Estimates for ideal, clean interfaces

Calculations on cubic TbHg(100)/L12 VRh3(100) with ML-r²SCAN+rVV10 yield a work of separation of 4.05 J/m².
Calculations on hexagonal Re(10-10)/tetragonal GeO2(100) with ML-r²SCAN+rVV10 (remark: this method failed a lab check: work of separation) yield a work of separation of 3.48 J/m².
With ML-r²SCAN+rVV10, we obtain for tetragonal Nb5Ge3(110)/orthorhombic ZrSi(001) a work of separation of 4.11 J/m².
With ML-r²SCAN+rVV10, we obtain for tetragonal FePt(100)/L21 Co2MnAl(100) a work of separation of 5.22 J/m².
With ML-r²SCAN+rVV10, we obtain for Be(0001)/TiB(101) (remark: this method has passed no lab check, and failed one on pairs that react) a work of separation of 3.23 J/m².
Calculations on cubic ZrN(100)/η′-Cu6Sn5(110) with ML-r²SCAN+rVV10 yield a work of separation of 1.61 J/m².
Calculations on orthorhombic CaSO4(010)/cubic Na2Se(110) with ML-r²SCAN+rVV10 yield a work of separation of 0.39 J/m².
With ML-r²SCAN+rVV10, we obtain for tetragonal WSi2(101)/rhombohedral LiNbO3(11-20) (remark: this method failed a lab check: work of separation) a work of separation of 1.24 J/m².
Calculations on Cr(110)/Si-terminated Ti3SiC2(0001) with ML-r²SCAN+rVV10 (remark: this method has passed no lab check, and failed one on pairs that react) yield a work of separation of 4.47 J/m².
Calculations on δ-NbN(100)/tetragonal BPO4(100) with ML-r²SCAN+rVV10 (remark: this method failed a lab check: work of separation) yield a work of separation of 0.71 J/m².
With ML-r²SCAN+rVV10, we obtain for Hf(0001)/Sc2Si2O7(110) (remark: this method failed a lab check: a work of adhesion's change between two substrates) a work of separation of 1.56 J/m².
With ML-r²SCAN+rVV10, we obtain for L12 CuAu3(110)/tetragonal TiAl(101) a work of separation of 3.23 J/m².
With ML-r²SCAN+rVV10, we obtain for rock-salt PaN(100)/monoclinic TaAs2(10-1) a work of separation of 2.12 J/m².
Calculations on fcc Ni(110)/tetragonal BaMoO4(101) with ML-r²SCAN+rVV10 (remark: this method failed a lab check: work of separation) yield a work of separation of 0.86 J/m².
With ML-r²SCAN+rVV10, we obtain for tetragonal Ta2B(101)/tetragonal Nb5Te4(110) a work of separation of 2.23 J/m².
Calculations on orthorhombic Cr3C2(101)/orthorhombic IrSi(010) with ML-r²SCAN+rVV10 yield a work of separation of 4.02 J/m².
Calculations on rhombohedral SrZrN2(10-14)/tetragonal BaAu2O4(110) with ML-r²SCAN+rVV10 yield a work of separation of 1.97 J/m².
Calculations on Au(001)/MoB(110) with ML-r²SCAN+rVV10 (remark: this method has passed no lab check, and failed one on pairs that react) yield a work of separation of 2.65 J/m².
Calculations on Chevrel-phase Mo3Te4(10-11)/rhombohedral Al2O3(01-12) with ML-r²SCAN+rVV10 (remark: this method failed a lab check: work of separation) yield a work of separation of 0.62 J/m².
Calculations on P6422 TaSi2(10-10) on P63mc CdS(11-20) with ML-r²SCAN+rVV10 (remark: this method failed a lab check: work of separation) yield a work of separation of 1.54 J/m².
Calculations on α-Li3N(10-10)/cubic Cs2PbCl6(110) with ML-r²SCAN+rVV10 yield a work of separation of 1.22 J/m².
Calculations on fcc Ag(111)/tetragonal NbPd3(112) with ML-r²SCAN+rVV10 yield a work of separation of 3.07 J/m².
With ML-r²SCAN+rVV10, we obtain for C2/m Pt3Si(11-1) on P6/mmm SrPd5(0001) a work of separation of 3.54 J/m².
With ML-r²SCAN+rVV10, we obtain for L12 Ni3Si(111)/B2 YAg(100) a work of separation of 3.51 J/m².
With ML-r²SCAN+rVV10, we obtain for ZrSi2-type HfGe2(021)/tetragonal Mo2B(101) a work of separation of 3.36 J/m².
Calculations on orthorhombic Sr2Nb2O7(010)/tetragonal AlInAs2(112) [zincblende (110)] with ML-r²SCAN+rVV10 yield a work of separation of 1 J/m².
Calculations on Pm-3m NdZn(111) on Pm-3n Cr3Si(100) with ML-r²SCAN+rVV10 yield a work of separation of 3.16 J/m².
Calculations on Fm-3m TbTe(100) on Pnnm OsSb2(010) with ML-r²SCAN+rVV10 (remark: this method failed a lab check: work of separation) yield a work of separation of 1.19 J/m².
With ML-r²SCAN+rVV10, we obtain for rhombohedral InF3(01-12)/tetragonal MgSiAs2(100) a work of separation of 1.63 J/m².
With ML-r²SCAN+rVV10, we obtain for rhombohedral KDyS2(0001)/cubic Rb2SnCl6(110) a work of separation of 0.27 J/m².
Calculations on orthorhombic ThS2(001)/tetragonal K2UO4(001) with ML-r²SCAN+rVV10 yield a work of separation of 0.7 J/m².
With ML-r²SCAN+rVV10, we obtain for cubic V3Ge(110)/tetragonal PdS(101) (remark: this method failed a lab check: work of separation) a work of separation of 4.72 J/m².